Surrogate-model predictions

| Crystal | Symmetry | System | Functional | Remark | (+5/+3) level measured from the valence band maximum [eV] |
|---|---|---|---|---|---|
| HfO2 | Pca21 | Mg on the Hf sublattice paired with a single P atom replacing O at nearest-neighbour distance | estimated HSE06 | shallow levels aren't counted | 1.53 |